Machine-learning estimates, not calculations

Formula, Symmetry, System, Method, Result
quartz-type GeO2, -, Lu_Ge-H_i complex, ML-estimated HSE06, binding energy with pair and constituents neutral 4.95 eV
2H-MoS2, P63/mmc, interstitial Be next to interstitial Cu, ML-HSE06, complex binding energy with E_F at the valence band's top -0.59 eV